# Surrogate-model predictions for known or invented materials (not calculations)

Pb2Ge2S6 [P21/c] | ML-r2SCAN+rVV10 shifted to the HSE06 gap | birefringence at a wavelength of 589 nm: 0.12
Sr3Fe2O6 [I4/mmm] | ML-r2SCAN+U | Debye temperature from the first moment of the phonon density of states: 556 K
Ti6InBi2 [P-62m] | ML-r2SCAN | volume-specific absorption cross-section σ_abs/V of a small sphere in H₂O (700–1350 nm): 5.0 μm²/μm³
Sr3Mg3CrGa6Ir3 [P3m1] | ML-r2SCAN | imaginary part of the interband dielectric function at 0.75 eV: 37